Estimates, from a fitted model

The ML-estimated elastic constant C44 characteristic of Fe0.9Co0.1 is 104 GPa.

Under ambient conditions, Sr(HSe)₂ has an ML-estimated elastic constant C44 of 6.0 GPa.

Correction: the ML-estimated elastic constant c44 of S₀.₈₅O₀.₁₅ is 6.7 GPa.